Q: What does ML-r2SCAN on a learned potential's paths give for Cu vacancy (Va_Cu) diffusion in HfCu₃ (Pm3̄m) (path: the easiest)?
A: The migration energy ΔE_m is 0.51 eV.

Task: estimate the ML-r²SCAN result for crystalline W3Pt on amorphous ZrO2 (remark: a learned potential made the glass).
Answer: work of separation with slabs frozen at the interface geometry 3.22 J m⁻²

Task: estimate the ML-r2SCAN+rVV10 result for Cs7Ca2H11 (I4/mmm).
Answer: estimated energy gap 2.79 eV

Task: estimate the ML-r2SCAN+U result for V₄HfO₆ (C2/m) (remark: without LO-TO splitting).
Answer: highest-frequency Γ mode without LO–TO splitting 612 cm⁻¹